Surrogate-model predictions for materials that may not exist:

Within ML-r2SCAN, ZrAl6Ag17 [P-6m2] is found to have a plasma frequency of 4.35 eV.

hexagonal HfCoGa [P6̄2m] was studied in ML-r2SCAN, where its plasma frequency equals 2.44 eV.

MnFeRhSi [F-43m] was studied in ML-r2SCAN, where its plasma frequency equals 2.95 eV.

Ru2GaAl [Pm-3] was studied in ML-r2SCAN, where its plasma frequency equals 5.85 eV.

YAgAu [I4mm] was studied in ML-r2SCAN, where its plasma frequency equals 4.70 eV.

Within ML-r2SCAN, tetragonal Sr₆Sc₉Ti₅Ni₅ [I4] is found to have a plasma frequency of 1.46 eV.

Within ML-r2SCAN, hexagonal Hf₃Al [P6₃22] is found to have a plasma frequency of 2.75 eV.

tetragonal HfNi₂Li [P4/mmm] was studied in ML-r2SCAN, where its plasma frequency equals 5.09 eV.

Within ML-r2SCAN, orthorhombic MnIr₂Al₈ [Immm] is found to have a plasma frequency of 2.82 eV.

Within ML-r2SCAN, Sr3La4Al6Sn6Pt [P4mm] is found to have a plasma frequency of 2.51 eV.

Within ML-r2SCAN, Ni4RuPtRh2 [C2/m] is found to have a plasma frequency of 4.56 eV.

trigonal Al₆Ge₃Mo₃AsC₂ [P3] was studied in ML-r2SCAN, where its plasma frequency equals 2.79 eV.

Within ML-r2SCAN, orthorhombic MgIrNiZn [Pmmm] is found to have a plasma frequency of 5.30 eV.

orthorhombic BaMgRh [Ama2] was studied in ML-r2SCAN, where its plasma frequency equals 2.78 eV.

Within ML-r2SCAN, cubic ordered RhGa₀.₅Al₀.₅ [Fm3̄m] is found to have a plasma frequency of 4.97 eV.

Within ML-r2SCAN, tetragonal Ba₃Li₈Mg₄Ga₈Ni₂ [I4̄m2] is found to have a plasma frequency of 3.59 eV.